Estimates, from a fitted model

compound | ML-estimated elastic constant C11 [GPa]
Y0.93Zr0.07Fe2 140
Cs2CaTe2 27
Cu0.8Au0.2 190
Mg1 O9 Pb3 Ta2 170
Ba2ZnI2O2 66
Al1 As3 B1 Cs3 31
Ag1 Ni1 O1 190
Ru0.95Rh0.05 544
ZnHgH4 39
Cd1 Zn2 140
Eu12 Pd1 V4 37
K1 Mn1 Na1 O6 Se1 90
Cs2 F6 Ru1 32
N2 Zr1 490
Ge2 O25 Tb6 Ti6 300
Bi12 La1 Os4 120
Nb3Rh0.2Au0.8 320
C12 Nd1 O7 S15 V1 24
Br2 Cs1 K1 33
Ga1 Hf2 Mn3 200
CoAu 220
Pd0.17Rh0.83 380
Pb2 Se7 Tb2 100
Cl2 Cs1 Rb1 37